Estimates, from a fitted model

# ML-estimated elastic constant c11 [GPa]; ML-estimated melting point [K]; ML-estimated modulus of elasticity [gigapascals]
RbTlSn2I6 = 28 610 19.2
TiC0.728N0.182 = 520 3207 477
Sr0.25Ba0.75O (Fm-3m) = 130 2165 102
LaV2Rh16 = 330 1833 275
Ba0.8Eu0.2O (Fm-3m, #225) = 130 2004 96
CrIrCo = 400 1811 383
CrGaO3 = 380 2175 278
Rb2AgBiCl6 = 43 760 23.1
Cd3As0.8P1.2 (P42/nmc) = 90 1057 60
Ba0.98Fe0.02IF = 55 1166 38.3
PbMg0.5Nb0.5O3 (Pm-3m, #221) = 180 1615 155
CsLaO2 = 140 1919 92
CoBN2 = 370 1671 326
Hg2Fe (P4/mmm) = 110 821 59
Tl3PS3 = 32 641 16.6
Pr3BSeO9 = 160 1623 114
NaCsCl2 = 38 857 24.7
Rb3GeF7 = 51 931 34.0
Al0.42Sc0.58N = 390 2379 360
Ti0.89Fe2.11 = 250 1699 216
Hf0.6Ti0.4 = 160 1931 121
CoF = 140 1413 88
Re0.96La0.04 (P6_3/mmc, #194) = 503 3256 355
LiBiICl3 = 32 629 21.6